Machine-learning estimates for possibly hypothetical materials (not first-principles results):

Compound & Space group & Theory & Highest longitudinal phonon frequency at gamma [cm-1] \\
\hline
CaAu2S4 & R-3m & ML-r²SCAN+rVV10 & 379 \\
monoclinic AgY2O3F & No. 11 & ML-r²SCAN+rVV10 & 684 \\
rhombohedral Na2ScInS4 & No. 166 & ML-DFT-r2SCAN & 355 \\
orthorhombic AgInZrS4 & No. 74 & ML-DFT-r2SCAN & 350 \\